Rough figures, taken from calculations and perturbed at random.

The predicted association energy (energy released on pairing) for neutral pair from neutral constituents for a pair made of a Mg-for-Si substitution and a P-for-Si substitution (Mg_Si–P_Si) in β-Si3N4 (P63/m, #176), using approximate HSE, is about 5.1 eV.
The value we adopt for the approximate HSE association energy (energy released on pairing) for neutral pair from neutral constituents of a Zn-vacancy complex (Zn_Si–V_Si) in Si is about 2.4 eV.
Within the approximate HSE approximation, the association energy (energy released on pairing) for neutral pair from neutral constituents for a pair made of a Hf-for-Ga substitution and a Li-for-Ga substitution (Hf_Ga–Li_Ga) in beta-Ga2O3 takes the value 3.3 eV.
For a system consisting of a vacancy of Ga next to interstitial H in zinc-blende GaAs (F-43m) (remark: v_Ga–H_i can rearrange into a lower defect; v_Ga can rearrange into a lower defect), the approximate HSE association energy (energy released on pairing) for neutral pair from neutral constituents is 3.3 eV.
